Machine-learning estimates, not calculations

Q: What does estimated HSE06 give for a complex of the Ge-on-Si substitution and the Ta-on-Si substitution at nearest-neighbour separation in β-Si3N4 [P63/m]?
A: The stabilization energy of the pair in Ge_Si(0) + Ta_Si(0) → Ge_Si–Ta_Si(0) is 0.07 eV.

Q: What does ML-predicted HSE06 give for a Re atom occupying an In site next to an In atom at an interstitial site in bixbyite In2O3 [Ia-3]?
A: The association energy for Re_In(+1) + In_i(+2) → Re_In–In_i(+3) is 0.2 eV.

Q: What does estimated HSE06 give for Be occupying one Ga site and the Ga-on-N substitution on neighbouring sites in wurtzite GaN [P63mc]?
A: The binding energy of the complex formed via Be_Ga(-1) + Ga_N(-1) → Be_Ga–Ga_N(-2) is 0.25 eV.

Task: estimate the estimated HSE06 result for the F_Se-Zn_W pair in 2H-WSe2 [P63/mmc].
Answer: binding energy for F_Se(+1) + Zn_W(-1) → F_Se–Zn_W(0) 1.52 eV

Task: estimate the surrogate HSE06 result for a single O interstitial and one Lu atom in place of a host Si atom side by side in alpha-quartz SiO2.
Answer: binding energy of the neutral pair 1.71 eV

Task: estimate the ML-estimated HSE06 result for an extra Cl atom between lattice sites and a single Ag atom replacing Si side by side in silicon.
Answer: charge-neutral pair binding energy 1.56 eV

Q: What does surrogate HSE06 give for a F_Te substitution next to interstitial Fe in ZnTe [F-43m]?
A: The binding energy when E_F lies at mid-gap is 0.4 eV.

Task: estimate the estimated HSE06 result for Zn on Al's site next to interstitial Co in wurtzite AlN [P63mc].
Answer: binding energy of the complex formed via Zn_Al(0) + Co_i(+2) → Zn_Al–Co_i(+2) 1.42 eV

Task: estimate the ML-predicted HSE06 result for the C_O-Sb_Zr pair in HfZrO4 [Pc] (an ordered alloy).
Answer: binding energy (positive if they attract) (C_O(+2) + Sb_Zr(+1) → C_O–Sb_Zr(+3)) 0.88 eV

Task: estimate the ML-HSE06 result for P on Zr's site next to interstitial H in monoclinic ZrO2.
Answer: pair binding energy (P_Zr(-3) + H_i(-1) → P_Zr–H_i(-4)) 0.71 eV

Q: What does ML-estimated HSE06 give for Y on Al's site next to interstitial Mn in rhombohedral LaAlO3?
A: The fixed-charge binding energy (q = +3) is 0.24 eV.

Q: What does ML-HSE06 give for a complex of the Ca vacancy and an extra, interstitial N atom in fluorite CaF2?
A: The binding energy associated with v_Ca(-2) + N_i(0) → v_Ca–N_i(-2) is 0.53 eV.

Task: estimate the ML-HSE06 result for a nearest-neighbor pair of substitutional W on the Ga sublattice and a Li_Ga substitution in β-Ga2O3.
Answer: binding energy for Li_Ga(-2) + W_Ga(+1) → Li_Ga–W_Ga(-1) 1.04 eV

Q: What does surrogate HSE06 give for interstitial cobalt beside substitutional yttrium on the zinc sublattice in zinc-blende ZnSe [F-43m]?
A: The binding energy for all-neutral constituents is 0.25 eV.

Q: What does ML-estimated HSE06 give for Ti on Si's site next to interstitial C in 4H-SiC [P63mc]?
A: The energy gain upon Ti_Si(0) + C_i(+2) → Ti_Si–C_i(+2) is 0.91 eV.

Task: estimate the ML-HSE06 result for Ge on In's site next to Zn on In's site in zinc-blende InP.
Answer: binding energy (positive if they attract) (Fermi level at the valence band's top) 0.28 eV